At the ML-r²SCAN+rVV10 with HSE06 band edges level, TiO2-terminated BaTiO3(001) with a Ta(110) overlayer shows a Schottky barrier height for electrons of 0.0 eV.

At the ML-r2SCAN level, Sc10Se19 in Pna21 (remark: without LO-TO splitting) shows a maximum zone-center phonon frequency (no LO-TO splitting) of 292 1/cm.

According to ML-HSE06, phase Egg (AlSiO3(OH)) has an electronic part of the relative permittivity (ε_el) of 2.9.

According to ML-HSE06 + spin-orbit coupling, the GaAs0.1875Sb0.8125/In0.875Al0.125P interface (substrate: InAs(001)) (remark: this method failed a lab check) has a CBO (In0.875Al0.125P − GaAs0.1875Sb0.8125) of -0.1 eV.

At the ML-HSE06 level, a-Sb12Ge8Se46S34 (remark: a learned potential made the glass) shows a predicted band gap E_g excluding band-tail states of 2.1 eV.

According to ML-r²SCAN+rVV10 with HSE06 band edges, the BaF2(111) [Fm-3m]/ZnAl2O4(110) [Fd-3m] interface has a VBO (BaF2 − ZnAl2O4) of -2.3 eV.

At the ML-r2SCAN level, the BaV12S16(10-1) surface in Cm shows an E_surf of 0.6 J/m2.

At the ML-r²SCAN with hybrid band edges level, the a-Si0.9Dy0.1O0.78N0.78–4H-SiC interface (remark: a learned potential made the glass; this method failed a lab check; 4f levels left out) shows a CBO (Si0.9Dy0.1O0.78N0.78 − 4H-SiC) of 2.0 eV.

According to ML-r²SCAN+rVV10, Ge9As3Pd8 in C2 has a plasma energy of 3.4 eV.

At the ML-r²SCAN+rVV10 level, Cr2AlC(0001) [P63/mmc] deposited on HfSi(210) [Pnma] (remark: this method failed a lab check) shows a work of separation of 4.3 J/m2.

According to ML-r2SCAN, AlTa3N6 in Pna21 has a predicted VBM–CBM gap of 1.7 eV.

According to ML-HSE06, K2Mg3S4 in P2/c has a predicted VBM–CBM gap of 4.1 eV.

According to ML-r²SCAN+rVV10 with HSE06 band edges, the Sr3SiO5(101) [P4/ncc]/CsPbF3(100) [Pm-3m] interface has a VBO (Sr3SiO5 − CsPbF3) of -0.9 eV.

According to ML-r2SCAN, the Cd2ZrO4(100) surface in Fddd (from the bulk band edges) has an ionization potential of 6.3 eV.

According to ML-r²SCAN+rVV10 with HSE06 band edges, Na(110) on SiO2(101) (α-cristobalite structure) has a Schottky barrier height for electrons of 2.0 eV.

According to ML-r2SCAN, the Mg5Ni2O7(110) surface in Cmc21 has an ionization potential of 4.4 eV.